Rough figures, taken from calculations and perturbed at random.

Approximate HSE06 hybrid DFT puts the metastable triple donor level (3+/2+) below E_c for the C_O-Si_Ga associate in β-Ga2O3 at 2.61 eV.
For the Si_As-Vac_As associate in cubic GaAs, we find the approximate r2SCAN meta-GGA metastable double acceptor level (−/2−) above E_v to be 1.0 eV.
Note on P63/mmc Cr2AlC(0001) on Cmcm YGe3(001): work per unit area to separate the interface into two free surfaces with approximate r2SCAN+rVV10 is 3.0 J/m2.
The approximate r2SCAN meta-GGA number for the monovacancy formation energy of vacancy-mediated vanadium diffusion on the tantalum sublattice in Ta (Im-3m, bcc) is 3.0 eV.
The pair binding energy for O_S⁰ + Ta_W⁻ ⇌ (O_S–Ta_W)⁻ (energy cost of separating the pair) that approximate r2SCAN meta-GGA assigns to the O_S-Ta_W associate in tungstenite (WS2) (P6_3/mmc) is about 0.24 eV.
